Machine-learning estimates, not calculations

Q: What does estimated r2SCAN+rVV10 give for Fm-3m Pt(110) on I-42d AgInSe2(101) (remark: this method failed a lab check: work of separation)?
A: The work of interfacial separation is 2.23 J/m².